Estimated by a model fitted to DFT

film of Na(100) on Nb(110) | surrogate r2SCAN+rVV10 | W_sep: 1.04 J/m2